Crystal, Symmetry, Method, Plasma frequency [eV]
ordered Ba2.5Sr2.5Mg2In, Cmmm, ML-DFT-r2SCAN, 1.86